Estimates for ideal, clean interfaces

We ran ML-estimated r2SCAN+rVV10 on I4/mcm W5Si3(100) on I4/mmm SrO2(001) (remark: this method failed a lab check: work of separation) and found that its work of separation per unit area is 2.9 J/m2.
When MgTe(10-10) covered by BiF3(100) is calculated with ML-estimated r2SCAN+rVV10, the work of separation per unit area is 1.1 J/m2.
When Cu3VS4(110) covered by CoPt(100) is calculated with ML-estimated r2SCAN+rVV10 (remark: this method failed a lab check: work of separation), the work of separation per unit area is 2.1 J/m2.
We ran ML-estimated r2SCAN+rVV10 on ZrS(001) covered by TbZn(111) and found that its work of separation per unit area is 1.8 J/m2.
When CuCl(100) covered by Cu3Sn(001) is calculated with ML-estimated r2SCAN+rVV10 (remark: this method failed a lab check: work of separation), the work of separation per unit area is 1 J/m2.
When Pm-3m LuMg(110) on P63mc ZnO(10-10) is calculated with ML-estimated r2SCAN+rVV10 (remark: this method failed a lab check: work of separation), the work of separation per unit area is 3.1 J/m2.
When Pt(111) covered by Hf3Al3C5(0001) is calculated with ML-estimated r2SCAN+rVV10, the work of separation per unit area is 5.1 J/m2.
When LaPb3(110) covered by WSi2(001) is calculated with ML-estimated r2SCAN+rVV10, the work of separation per unit area is 1.9 J/m2.